amorphous SiO2/HfO2 with an oxide layer of 75% Ga and 25% U by ML-r²SCAN (remark: a learned potential made the glass; this method failed a lab check; the HfO2 is largely crystalline) -> Vth change 0.070 V
amorphous SiO2/HfO2 with an oxide layer of 50% Al and 50% Zr by ML-r²SCAN (remark: a learned potential made the glass; this method failed a lab check; the HfO2 is largely crystalline) -> Vth change 0.038 V
amorphous SiO$_{2}$/HfO$_{2}$ with a mixed-oxide dipole layer (50% Ho, 50% Ti) by ML-r²SCAN (remark: a learned potential made the glass; this method failed a lab check; the HfO2 is largely crystalline) -> Vth change -0.169 V
amorphous SiO$_{2}$/HfO$_{2}$ with a mixed-oxide dipole layer (50% Ba, 50% W) by ML-r²SCAN (remark: a learned potential made the glass; this method failed a lab check; the HfO2 is largely crystalline) -> Vth change -0.815 V
amorphous SiO2/HfO2 with an oxide layer of 75% Be and 25% Sr by ML-r²SCAN (remark: a learned potential made the glass; this method failed a lab check; the HfO2 is largely crystalline) -> Vth change -0.315 V
amorphous SiO$_{2}$/HfO$_{2}$ with a mixed-oxide dipole layer (75% Ce, 25% Ge) by ML-r²SCAN (remark: a learned potential made the glass; this method failed a lab check; the HfO2 is largely crystalline) -> Vth change -0.467 V
amorphous SiO2/HfO2 with an oxide layer of 75% Po and 25% In by ML-r²SCAN (remark: a learned potential made the glass; this method failed a lab check; the HfO2 is largely crystalline) -> Vth change -0.718 V
amorphous SiO2/HfO2 with an oxide layer of 75% V and 25% Te by ML-r²SCAN (remark: a learned potential made the glass; this method failed a lab check; the HfO2 is largely crystalline) -> Vth change -0.474 V